Compound  Symmetry  Theory  Result
orthorhombic AgGa2Rb2K3O6  #62  ML-r²SCAN  optical permittivity ε_opt 3.02
K2BeSi4O10  P21/c  ML-HSE06  optical permittivity ε_opt 2.29
triclinic Li3AlB2O6  #2  ML-HSE06, on the structure from r2SCAN  optical permittivity ε_opt 2.45
orthorhombic InLuBa2Se5  #36  ML-r²SCAN  ε_elec from r2SCAN 6.14
hexagonal AcN  #186  ML-HSE06  optical permittivity ε_opt 6.11
orthorhombic ZnAs2  #33  ML-r2SCAN and r2SCAN+rVV10  optical permittivity ε_opt 10.6
monoclinic TiSiOF6  #14  ML-HSE06  optical permittivity ε_opt 2.26
monoclinic Hg3Na4Cs8P6  #10  ML-HSE06  optical permittivity ε_opt 5.51
orthorhombic Zr2FeCsF11  #65  ML-HSE06  optical permittivity ε_opt 2.17
rhombohedral ordered Mg0.8Zn0.2S  #160  ML-HSE06  optical permittivity ε_opt 4.00
trigonal B2PS  #164  ML-r2SCAN and r2SCAN+rVV10  optical permittivity ε_opt 6.85
monoclinic ZnCuO2  #12  ML-HSE06  optical permittivity ε_opt 4.80